Surrogate-model predictions

Formula; Theory; Remark; Result
I4/mcm Zr2Si(101) on Fm-3m Rh(111); estimated r²SCAN+rVV10; -; work of separation (WoS) 4.84 J/m^2
cubic NaCl(100) deposited on monoclinic Y2S3(10-1); estimated r²SCAN+rVV10; -; work of separation (WoS) 0.4 J/m^2
cubic ZnTe(100) deposited on cubic ScPdSb(100); estimated r²SCAN+rVV10; -; work of separation (WoS) 1.25 J/m^2
cubic ErMg(100) deposited on cubic Ir3Ge7(100); estimated r²SCAN+rVV10; -; work of separation (WoS) 3.28 J/m^2
rhombohedral AlF3(11-20) deposited on orthorhombic Pb3O4(100); estimated r²SCAN+rVV10; -; work of separation (WoS) 0.94 J/m^2
monoclinic TiO(20-1) deposited on hexagonal LaGa2(10-12); estimated r²SCAN+rVV10; -; work of separation (WoS) 1.61 J/m^2
orthorhombic CuSe2(101) deposited on tetragonal CoPt(100); estimated r²SCAN+rVV10; -; work of separation (WoS) 2.63 J/m^2
orthorhombic NbB(010) deposited on cubic Ir(111); estimated r²SCAN+rVV10; -; work of separation (WoS) 5.75 J/m^2
cubic PrMg(110) deposited on cubic SiGe(110); estimated r²SCAN+rVV10; this method failed a lab check: work of separation; work of separation (WoS) 2.65 J/m^2
hexagonal Zn(10-10) deposited on tetragonal Ba2ZnN2(110); estimated r²SCAN+rVV10; this method failed a lab check: work of separation; work of separation (WoS) 1.23 J/m^2
tetragonal SnO(001) deposited on tetragonal Sr2TiO4(001); estimated r²SCAN+rVV10; -; work of separation (WoS) 0.37 J/m^2
cubic NbIr3(100) deposited on orthorhombic LaRh(111); estimated r²SCAN+rVV10; -; work of separation (WoS) 3.81 J/m^2
monoclinic MoO2(10-1) deposited on hexagonal SrPd5(0001); estimated r²SCAN+rVV10; -; work of separation (WoS) 1.74 J/m^2
Im-3m Mo(110) on P-3m1 ZrTe2(0001); estimated r²SCAN+rVV10; -; work of separation (WoS) 1.64 J/m^2
orthorhombic FeP2(010) deposited on SiO2(101) [I-42d]; estimated r²SCAN+rVV10; -; work of separation (WoS) 1.75 J/m^2
hexagonal MgMoN2(10-10) deposited on orthorhombic FeAs2(001); estimated r²SCAN+rVV10; -; work of separation (WoS) 2.06 J/m^2
TaN(10-10) [P-62m] deposited on cubic YIr2(110); estimated r²SCAN+rVV10; -; work of separation (WoS) 4.06 J/m^2
trigonal TiTe2(0001) deposited on cubic MgAu(100); estimated r²SCAN+rVV10; -; work of separation (WoS) 1.24 J/m^2
P4/mmm FePt(001) on Pca21 Bi2MoO6(100); estimated r²SCAN+rVV10; this method failed a lab check: work of separation; work of separation (WoS) 1.96 J/m^2
P63/mmc Nd(0001) on R-3c Ga2O3(01-12); estimated r²SCAN+rVV10; this method failed a lab check: work of separation; work of separation (WoS) 2.45 J/m^2
cubic VIr3(100) deposited on tetragonal ZnGeP2(100); estimated r²SCAN+rVV10; this method failed a lab check: work of separation; work of separation (WoS) 3.55 J/m^2
Fm-3m ZrO2(110) on Cc Cu2SiS3(010); estimated r²SCAN+rVV10; -; work of separation (WoS) 1.86 J/m^2
Zr(0001) on Sr-ended SrZrO3(010) (orthorhombic perovskite structure); estimated r²SCAN+rVV10; this method failed a lab check: a work of adhesion's change between two substrates; interfacial cleavage energy 1.66 J/m^2
Fm-3m Al(111) on Fm-3m TaN(100); estimated r²SCAN+rVV10; -; work of separation (WoS) 1.87 J/m^2
Fd-3m LiZn(111) on Im-3m V(110); estimated r²SCAN+rVV10; -; work of separation (WoS) 2.56 J/m^2
orthorhombic MgB4(001) deposited on tetragonal CaZnF4(001); estimated r²SCAN+rVV10; -; work of separation (WoS) 1.19 J/m^2
rhombohedral Sb(01-15) deposited on trigonal MgI2(0001); estimated r²SCAN+rVV10; this method failed a lab check: work of separation; work of separation (WoS) 0.17 J/m^2
cubic NbN(100) deposited on rhombohedral SrCN2(01-12); estimated r²SCAN+rVV10; this method failed a lab check: work of separation; work of separation (WoS) 0.98 J/m^2
P63/mcm Zr5Ge3(10-10) on Cmc21 BaZnF4(010); estimated r²SCAN+rVV10; this method failed a lab check: work of separation; work of separation (WoS) 1.1 J/m^2
I4/m Ti5Te4(100) on P6/mmm TaB2(10-12); estimated r²SCAN+rVV10; -; work of separation (WoS) 1.42 J/m^2
tetragonal ZrAl3(101) deposited on cubic HfO2(110); estimated r²SCAN+rVV10; this method failed a lab check: work of separation; work of separation (WoS) 1.58 J/m^2
cubic CuAu3(110) deposited on cubic LaS(100); estimated r²SCAN+rVV10; -; work of separation (WoS) 1.97 J/m^2